# Predictions of a model fitted to DFT for materials that may not exist (not simulated directly)

ML-r2SCAN+rVV10 with HSE06 band edges run on Pd(001) on a Li2O(110) substrate finished: n-type barrier height = 4.05 eV
ML-r2SCAN+rVV10 with HSE06 band edges run on Mo(110) on a baddeleyite-structured ZrO2(001) substrate finished: n-type barrier height = 1.17 eV
ML-r2SCAN+rVV10 with HSE06 band edges run on Ag(001) on a Sn-terminated CaSnO3(010) substrate finished: n-type barrier height = 1.39 eV
ML-r2SCAN+rVV10 with HSE06 band edges run on Sb(0001) on a SnO2(110) substrate finished: n-type barrier height = -0.49 eV
ML-r2SCAN+rVV10 with HSE06 band edges run on Al(001) on a diamond-structured C(001) substrate finished: n-type barrier height = 4.37 eV
ML-r2SCAN+rVV10 with HSE06 band edges run on CuAu(101) on a polar orthorhombic hafnia-structured ZrO2(110) substrate finished: n-type barrier height = 2.48 eV
ML-r2SCAN+rVV10 with HSE06 band edges run on Tl(0001) on a ZnO(10−10) substrate finished: n-type barrier height = -0.03 eV
ML-r2SCAN+rVV10 with HSE06 band edges run on Cu3Au(111) on a WO3(−101) substrate finished: n-type barrier height = 0.03 eV
ML-r2SCAN+rVV10 with HSE06 band edges run on Ni(001) on NaTaO3(120) (orthorhombic perovskite structure) finished: n-type barrier height = 0.36 eV
ML-r2SCAN+rVV10 with HSE06 band edges run on Fe(110) on InTaO4(010) (wolframite structure) finished: n-type barrier height = 1.44 eV
ML-r2SCAN+rVV10 with HSE06 band edges run on K(110) on KCl(001) (rock salt structure) finished: n-type barrier height = 0.87 eV
ML-r2SCAN+rVV10 with HSE06 band edges run on Sb(0001) on a SnO2-terminated BaSnO3(001) substrate finished: n-type barrier height = 0.13 eV
ML-r2SCAN+rVV10 with HSE06 band edges run on TiN(001) on Ta2O5(100) (B-type pentoxide structure) finished: n-type barrier height = 0.46 eV
ML-r2SCAN+rVV10 with HSE06 band edges run on La(111) on a K-terminated KMgF3(001) substrate finished: n-type barrier height = 2.50 eV
ML-r2SCAN+rVV10 with HSE06 band edges run on In(101) on a corundum-structured Al2O3(0001) substrate finished: n-type barrier height = 4.85 eV
ML-r2SCAN+rVV10 with HSE06 band edges run on CoAl(110) on a LiGaO2(010) substrate finished: n-type barrier height = 1.30 eV